Crystal	Space group	System	Method	Remark	Result
Al₀.₅₅Sc₀.₃₃La₀.₁₂O₁.₅ glass	-	-	ML-r²SCAN with HSE06's shift	a learned potential made the glass; this method failed a lab check	estimated Tauc gap 5.87 eV
Ba15 Mg7 P2 S6 Se21	#2	-	ML-r²SCAN+rVV10	-	hole mass 2.88 m_e
(001) manganese monosilicide surface	#129	-	ML-r²SCAN	-	work function 4.49 eV
As1 Cs1 Si1 Te1	#15	vacant Cs site (Va_{Cs})	ML-r²SCAN with HSE06 band edges	further charges may be stable	transition level above valence band (+1/0) 0.07 eV
CaSbS2Br	Pnma	-	ML-r²SCAN+rVV10	-	mean electron effective mass 0.47 electron masses
MgCoP2O7	P-1	neutral O vacancy, O-rich	ML-r²SCAN	-	formation energy 4.61 eV
Ca1 Cr2 O8 Sc1	#119	-	ML-HSE	-	estimated band gap 1.35 eV
strontium selenide	#87	-	ML-r²SCAN+rVV10	-	bulk modulus 39.4 GPa